# Output of a DFT surrogate for possibly hypothetical materials

- orthorhombic Y₅MgZn₆ intermetallic in Immm: ML-r2SCAN (remark: without LO-TO splitting) highest phonon wavenumber at q = 0 (without LO–TO splitting) 209 cm^-1
- orthorhombic LuOCl (lutetium oxychloride) in Pca2₁: ML-r²SCAN+rVV10 (remark: without LO-TO splitting) highest phonon wavenumber at q = 0 (without LO–TO splitting) 570 cm^-1
- triclinic AlF₆InTi in P1: ML-r²SCAN+U (remark: without LO-TO splitting) highest phonon wavenumber at q = 0 (without LO–TO splitting) 634 cm^-1
- tetragonal IN₃Rb₂ in P4/mbm: ML-r²SCAN+rVV10 (remark: without LO-TO splitting) highest phonon wavenumber at q = 0 (without LO–TO splitting) 2141 cm^-1
- NaNi3Cl7 in P1: ML-r2SCAN (remark: without LO-TO splitting) highest phonon wavenumber at q = 0 (without LO–TO splitting) 316 cm^-1
- SrCa2Al2N4 in R-3m: ML-r2SCAN (remark: without LO-TO splitting) highest phonon wavenumber at q = 0 (without LO–TO splitting) 751 cm^-1
- LaCu2ScO2Se2 in Immm: ML-r²SCANh (remark: without LO-TO splitting) highest phonon wavenumber at q = 0 (without LO–TO splitting) 529 cm^-1
- Mg2Co5O11 in P312: ML-r²SCANh (remark: without LO-TO splitting) highest phonon wavenumber at q = 0 (without LO–TO splitting) 695 cm^-1
- monoclinic C₇GaMg₂Si₆ in P2₁/m: ML-r2SCAN (remark: without LO-TO splitting) highest phonon wavenumber at q = 0 (without LO–TO splitting) 951 cm^-1
- tetragonal MnF₂ (manganese(II) fluoride) in P4₁2₁2: ML-r2SCAN (remark: without LO-TO splitting) highest phonon wavenumber at q = 0 (without LO–TO splitting) 459 cm^-1
- monoclinic potassium aluminum oxide K₃AlO₃ in P2₁/c: ML-r2SCAN (remark: without LO-TO splitting) highest phonon wavenumber at q = 0 (without LO–TO splitting) 790 cm^-1
- RaGe in P212121: ML-r2SCAN (remark: without LO-TO splitting) highest phonon wavenumber at q = 0 (without LO–TO splitting) 174 cm^-1
- tetragonal FeNbO₆P in P4₂nm: ML-r²SCAN+U (remark: without LO-TO splitting) highest phonon wavenumber at q = 0 (without LO–TO splitting) 959 cm^-1
- triclinic Bi₄FeMn₂NiO₁₂ in P1: ML-r²SCAN+rVV10 (remark: without LO-TO splitting) highest phonon wavenumber at q = 0 (without LO–TO splitting) 659 cm^-1
- monoclinic O₅Rh₂S in C2/m: ML-r²SCAN+U (remark: without LO-TO splitting) highest phonon wavenumber at q = 0 (without LO–TO splitting) 1094 cm^-1
- orthorhombic Zr₁₈In₁₂Rh₃₅ intermetallic in Pmmn: ML-r2SCAN (remark: without LO-TO splitting) highest phonon wavenumber at q = 0 (without LO–TO splitting) 238 cm^-1
- orthorhombic barium niobium oxide Ba₂Nb₂O₇ in Imma: ML-r²SCAN+rVV10 (remark: without LO-TO splitting) highest phonon wavenumber at q = 0 (without LO–TO splitting) 837 cm^-1
- tetragonal O₂₂SnSrTi₉Zn in P4₂mc: ML-r²SCANh (remark: without LO-TO splitting) highest phonon wavenumber at q = 0 (without LO–TO splitting) 892 cm^-1
- cuspidine-type Ga₂Nd₄O₉: ML-HSE06 (remark: without LO-TO splitting) highest phonon wavenumber at q = 0 (without LO–TO splitting) 781 cm^-1
- Nb2Fe9W2O23 in C2/m: ML-r²SCAN+U (remark: without LO-TO splitting) highest phonon wavenumber at q = 0 (without LO–TO splitting) 848 cm^-1
- Cr2SiGeH4O8 in Pm: ML-r²SCAN+U (remark: without LO-TO splitting) highest phonon wavenumber at q = 0 (without LO–TO splitting) 3446 cm^-1
- BiMg2Sc3S8 in R-3m: ML-r²SCAN+rVV10 (remark: without LO-TO splitting) highest phonon wavenumber at q = 0 (without LO–TO splitting) 375 cm^-1
- tetragonal potassium magnesium fluoride K₂MgF₄ in I4/mmm: ML-r²SCAN+rVV10 (remark: without LO-TO splitting) highest phonon wavenumber at q = 0 (without LO–TO splitting) 470 cm^-1
- Ca5SnSe6 in C2/m: ML-r²SCAN+rVV10 (remark: without LO-TO splitting) highest phonon wavenumber at q = 0 (without LO–TO splitting) 228 cm^-1